Surrogate-model predictions

| Formula | Symmetry | Case | Functional | Result |
|---|---|---|---|---|
| alpha-quartz SiO2 | - | Na atom at an interstitial site beside a Cu interstitial | estimated HSE06 | charge-conserving binding energy for Cu_i(+2) + Na_i(+1) → Cu_i–Na_i(+3) -1.44 eV |
| 4H-SiC | P63mc | interstitial Fe and the C vacancy on neighbouring sites | surrogate HSE06 | binding energy of the pair in charge state -1 3.13 eV |
| silicon | - | Se at a site normally held by Si and Cl occupying one Si site on neighbouring sites | estimated HSE06 | binding energy of the pair in charge state 0 2.4 eV |
| zinc-blende GaAs | F-43m | Zn_Ga substitution beside Y at a Ga site | ML-estimated HSE06 | pair binding energy at total charge -1 0.03 eV |
| monoclinic HfO2 | - | one Cd atom in place of a host Hf atom in the first coordination shell of one F atom in place of a host O atom | ML-estimated HSE06 | binding energy with the Fermi level at the host's own trapped hole's level 0.16 eV |
| wurtzite GaN | P63mc | Hf on the Ga sublattice as a nearest neighbour of substitutional Be on the Ga site | ML-HSE06 | neutral complex dissociation energy 3.38 eV |